Surrogate-model predictions

* CuAlS₂(101) grown on GdNbO₄(110): ML-estimated r2SCAN+rVV10 ideal work of separation 1.32 J m⁻²
* YSb(100) grown on PtGe₂(010): ML-estimated r2SCAN+rVV10 ideal work of separation 1.18 J m⁻²
* SrZrN₂(10-14) grown on Ba₂ZrS₄(001): ML-estimated r2SCAN+rVV10 ideal work of separation 0.63 J m⁻²
* TiS₂(0001) grown on BaHfN₂(001): ML-estimated r2SCAN+rVV10 ideal work of separation 0.97 J m⁻²
* Be(10-10) grown on Fe(110): ML-estimated r2SCAN+rVV10 ideal work of separation 4.62 J m⁻²
* In(101) on N-ended Ti3AlN(001) (antiperovskite structure): ML-estimated r2SCAN+rVV10 (remark: this method has passed no lab check, and failed one on pairs that react) ideal work of separation 1.81 J m⁻²
* Ti₃AlC(100) grown on Pt(111): ML-estimated r2SCAN+rVV10 ideal work of separation 5.14 J m⁻²
* Fd-3m HfW2(110) on Pnnm FeAs2(010): ML-estimated r2SCAN+rVV10 (remark: this method failed a lab check: work of separation) ideal work of separation 3.71 J m⁻²